ML-r2SCAN gives W5Si3 on O-terminated diamond(001) a specific interface energy γi of -1.53 J/m2.

ML-r2SCAN gives the Si(100)–Pd₅B₂ interface, with interfacial Sb a specific interface energy γi of 0.25 J/m2.

ML-r2SCAN predicts that the Ga₂AsP(001)–Sc₃RuC₄ interface has a specific interface energy γi of -0.31 J/m2.

ML-r2SCAN gives the 4H-SiC(0001)–LaS interface a specific interface energy γi of 2.12 J/m2.

ML-r2SCAN gives the CdTe(110)–MgY interface a specific interface energy γi of -1.23 J/m2.

ML-r2SCAN gives the ZnS(110)–Sr interface a specific interface energy γi of -4.21 J/m2.

ML-r2SCAN predicts that the Si(111)–Er₅Si₃ interface, with interfacial Sc has a specific interface energy γi of 0.19 J/m2.

ML-r2SCAN gives the α-Ga₂O₃(0001)–Zr₅Si₃ interface a specific interface energy γi of -3.47 J/m2.

ML-r2SCAN gives VIr3 on α-Ga2O3(0001) a specific interface energy γi of 2.14 J/m2.

ML-r2SCAN predicts that the AlN(101̄0)–Sc₃Si₅ interface has a specific interface energy γi of 1.39 J/m2.

ML-r2SCAN gives Sc3In on Ga2AsSb(001) a specific interface energy γi of -1.44 J/m2.

ML-r2SCAN gives the GaN(0001̄)–RuAl interface a specific interface energy γi of 1.99 J/m2.